Estimates for ideal, clean interfaces

According to ML-estimated r2SCAN+rVV10, C2/m TaAs2(10-1) on Pm-3n Mo3Si(100) has a work of separation per unit area of 2.88 J/m^2.
According to ML-estimated r2SCAN+rVV10, Ge4As2Te7(0001) on a SrMg2N2(0001) substrate has a work of separation per unit area of 0.55 J/m^2.